Within ML-r²SCAN+rVV10, an In(101)/Al-terminated AlB2(10−14) (aluminium diboride type) stack (remark: this method failed a lab check) is found to have a reversible work per unit area to separate the interface into two free surfaces of 1.37 J m-2.

Within ML-r²SCAN+rVV10, an Y(0001)/AlN(10−10) (wurtzite type) stack (remark: this method failed a lab check) is found to have a reversible work per unit area to separate the interface into two free surfaces of 2.52 J m-2.